## MgWCo$_6$ [P2/m]
ML-r²SCAN results
ρ$_{0λ}$ along the best axis: 10.9 ×10⁻¹⁶ Ω m²

## BiTeCl [P63mc], at 300 K
ML-r2SCAN+rVV10 results
phonon frequency at which cumulative κ$_{lat}$ reaches 50% of the total: 30.3 cm^-1